Machine-learning estimates for possibly hypothetical materials (not simulated directly)

compound & space group & functional & mean phonon frequency [cm-1] \\
\hline
tetragonal Rb₈CaCoO₈ & P4₂/nmc, No. 137 & ML-r²SCAN+U & 200 \\
triclinic Rb₂Zn₃Te₄ & P1̄, No. 2 & ML-DFT-r2SCAN & 100 \\